Within ML-r2SCAN with HSE06 band edges, a film of Pd2Ga on c-BN (001) (remark: this method failed a lab check) is found to have a Φ_Bn of 3.36 eV.
a film of YB12 on 6H-SiC (0001) was studied in ML-r2SCAN with HSE06 band edges (remark: this method failed a lab check), where its Φ_Bn equals 0.92 eV.
a film of YRh on 4H-SiC (000-1) was studied in ML-r2SCAN with HSE06 band edges (remark: this method failed a lab check), where its Φ_Bn equals 1.91 eV.
Within ML-r2SCAN with HSE06 band edges, a film of Hf5Sn3 on 3C-SiC (001) (remark: this method failed a lab check) is found to have a Φ_Bn of 0.41 eV.